Predictions of a model fitted to DFT (not calculations).

[ML-DFT (r2SCAN)] K6Y4ScSbS12 (C2, No. 5): electronic dielectric constant = 5.0
[ML-DFT (r2SCAN)] RaCa(CO3)2 (P2_1/m, No. 11): hole mass = 3.0 m0
[ML-hybrid DFT (HSE06)] Lu2SiO5 (C2/c, No. 15), Zr on the Lu site (Zr_Lu) (remark: further charges may be stable): trap level E_t − E_v (1+/0) = 5.4 eV
[ML-hybrid DFT (HSE06)] Mg2PbF6 (P4_2/mnm, No. 136): estimated band gap E_g = 6.2 eV
[ML-DFT (r2SCAN)] Na7AgPd4Te8 (Pmn21): incompressibility = 30 GPa
[ML-r2SCAN+U+rVV10] (101) NaLi2VO4 surface (I-42m, No. 121): ionization potential (IP) = 5.9 eV
[ML-hybrid DFT (HSE06)] ZnGaSnAs3 (P2_1, No. 4): estimated band gap E_g = 0.9 eV
[ML-hybrid DFT (HSE06)] Ti2Ir2BiAs (Pm, No. 6), Sn on the As site (Sn_As) (remark: further charges may be stable): acceptor ionization energy (0/1-) = 0.0 eV
[ML-r2SCAN+rVV10] non-crystalline ZrTaBaCaOx (Zr:Ta:Ba:Ca = 49:22:20:9) (remark: a learned potential made the glass): Young's modulus (Y) = 89 GPa
[ML-DFT (r2SCAN)] YTi4N5 (P21/m), (10-2) surface: surface formation energy = 1.3 J/m^2
[ML-DFT (r2SCAN)] AlZnIn2Co2 (P-31m): estimated band gap E_g = 0.0 eV
[ML-r2SCAN+rVV10 with HSE06 band edges] P-3m1 La2O2Se(0001)/F-43m AlAs(110) junction: valence-band edge of La2O2Se above that of AlAs = -1.0 eV